Estimated by a model fitted to DFT

| Formula | Space group | System | Functional | Result |
|---|---|---|---|---|
| rutile GeO2 | - | nearest-neighbor pair of a Li interstitial and an extra, interstitial Li atom | estimated HSE06 | charge-neutral pair binding energy -0.09 eV |
| HfZrO4 | Pc | complex of the Hf vacancy and Li on the Zr sublattice at nearest-neighbour separation, an ordered alloy | ML-HSE06 | binding energy with the Fermi level at mid-gap -1.28 eV |
| monoclinic HfO2 | - | Ca_Hf-Be_i complex | ML-predicted HSE06 | binding energy (positive if they attract) (between neutral defects) 7.71 eV |
| 4H-SiC | - | chromium in place of one silicon atom paired with a S_C substitution | ML-estimated HSE06 | binding energy in the neutral charge state 2.27 eV |
| diamond cubic Si | - | nearest-neighbor pair of interstitial Mn and a Cr_i interstitial | surrogate HSE06 | binding energy (Fermi level at mid-gap) 0.55 eV |
| corundum (Al2O3) | - | complex of N in place of one O atom and Na substituting for Al | estimated HSE06 | binding energy for all-neutral constituents 2.51 eV |
| diamond (C) | - | nearest-neighbour configuration of Ag on the C sublattice and the H interstitial | ML-estimated HSE06 | binding energy (positive if they attract) (between neutral defects) 3.53 eV |
| wurtzite GaN | - | complex of the Na_Ga substitutional defect and one Ni atom in an interstitial position at nearest-neighbour separation | ML-predicted HSE06 | binding energy (positive if they attract) (between neutral defects) 3.86 eV |
| wurtzite ZnO | P63mc | single N atom replacing O immediately neighbouring substitutional Nb on the Zn site | ML-estimated HSE06 | E_B (neutral) 2.31 eV |
| beta-Ga2O3 | - | first-neighbour pair formed by Nb on the Ga sublattice and P substituting for O | ML-HSE06 | binding energy for Nb_Ga(+2) + P_O(+1) → Nb_Ga–P_O(+3) -0.5 eV |